Estimates from a network trained on simulations for possibly hypothetical materials

Crystal; System; Theory; Ionization energy [eV]
monoclinic B12C2Mg; (001) surface plane; ML-DFT (r2SCAN); 4.74